Machine-learning estimates, not calculations

PdSi(101) [Pnma] with an Er(10-10) [P6_3/mmc] overlayer by ML-r²SCAN+rVV10 => ideal work of separation 3.39 J/m²
Cd(0001) on top of anti-CdI2-structured Nb2C(01−12) by ML-r²SCAN+rVV10 (remark: this method has passed no lab check, and failed one on pairs that react) => ideal work of separation 2.44 J/m²
SrO(100) [Fm-3m] with a Sc2C(01-11) [P-3m1] overlayer by ML-r²SCAN+rVV10 (remark: this method failed a lab check: work of separation) => ideal work of separation 0.86 J/m²
Tb(10-11) [P6_3/mmc] with a K(110) [Im-3m] overlayer by ML-r²SCAN+rVV10 => ideal work of separation 0.47 J/m²
YIr2(100) [Fd-3m] with a LaS(100) [Fm-3m] overlayer by ML-r²SCAN+rVV10 => ideal work of separation 2.08 J/m²
C(0001) [P6_3/mmc] with a VRh3(111) [Pm-3m] overlayer by ML-r²SCAN+rVV10 => ideal work of separation 0.69 J/m²
HfIr3(110) [Pm-3m] with a CuAu3(100) [Pm-3m] overlayer by ML-r²SCAN+rVV10 => ideal work of separation 3.98 J/m²
Cu3Al(100) [Pmmn] with a Ta(110) [Im-3m] overlayer by ML-r²SCAN+rVV10 => ideal work of separation 4.06 J/m²
TiC(100) [Fm-3m] with a TbHg(100) [Pm-3m] overlayer by ML-r²SCAN+rVV10 => ideal work of separation 2.61 J/m²
Al4C3(0001) [R-3m] with a ZrSe2(0001) [P-3m1] overlayer by ML-r²SCAN+rVV10 => ideal work of separation 0.41 J/m²
RbN3(112) [I4/mcm] with a GeSe(100) [Pnma] overlayer by ML-r²SCAN+rVV10 => ideal work of separation 0.28 J/m²
CdCl2(0001) [R-3m] with an AuSn4(001) [Ccce] overlayer by ML-r²SCAN+rVV10 (remark: this method failed a lab check: work of separation) => ideal work of separation 0.23 J/m²
Ta2N(11-2-1) [P-31m] with a Th(100) [Fm-3m] overlayer by ML-r²SCAN+rVV10 => ideal work of separation 2.97 J/m²
Bi2Se3(0001) [R-3m] with a HgCdO2(100) [C2/m] overlayer by ML-r²SCAN+rVV10 => ideal work of separation 0.43 J/m²
FeBO3(0001) [R-3c] with a NbPd3(101) [I4/mmm] overlayer by ML-r²SCAN+rVV10 (remark: this method failed a lab check: work of separation) => ideal work of separation 2.78 J/m²
Ta5B6(010) [Cmmm] with a Ta2C(0001) [P-3m1] overlayer by ML-r²SCAN+rVV10 => ideal work of separation 6.53 J/m²